Estimated by a model fitted to DFT

At the ML-estimated HSE06 level, Lu at a site normally held by Hf adjacent to a single Si atom replacing O in baddeleyite-type HfO2 (remark: shallow levels aren't counted) shows a (-2/-3) level measured from the valence band maximum of 3.84 eV.
According to ML-predicted HSE06, palladium in place of one silicon atom paired with a chromium interstitial in silicon (remark: shallow levels aren't counted) has a +1/0 ionization level above the VBM of 0.36 eV.
According to surrogate HSE06, the Pd_C-Ti_Si pair in 4H-SiC (remark: shallow levels aren't counted) has a position of the -1/-2 level above the VBM of 2.85 eV.
According to estimated HSE06, one Zn atom in place of a host Si atom paired with the K interstitial at nearest-neighbour distance in beta-Si3N4 [P63/m] (remark: shallow levels aren't counted) has a 0/-1 level, VBM-referenced of 0.89 eV.